Neural-network predictions for real and hypothetical materials (not first-principles results).

formula  symmetry  theory  remark  result
interface between Cr (110) and CaO (001)  -  ML-r²SCAN+rVV10  this method failed a lab check  separation work 1.06 J/m2
P63/mmc SrAgP(0001) on Pca21 ZrO2(110)  -  ML-r²SCAN+rVV10 with HSE06 band edges  -  barrier height for holes going from SrAgP to ZrO2 4.46 eV
SrLa2Se4  I-42d  ML-DFT-r2SCAN  -  isotropic average of the lattice thermal conductivity tensor at 300 K without isotopic disorder (phonon Boltzmann equation, r2SCAN meta-GGA) 1.51 W m-1 K-1
Fm-3m PbS(100) on P-62m Pd2Si(11-21)  -  ML-r²SCAN+rVV10  this method failed a lab check  ideal work of separation (W_sep) 1.16 J/m2